A fitted model's guesses for real and hypothetical materials (not first-principles results).

When barium hexafluoronickelate(IV) (10-10) with a cobalt monosilicide (100) overlayer is calculated with ML-r²SCAN+rVV10 (remark: this method failed a lab check), the work of separation per unit area is 1.5 J/m^2.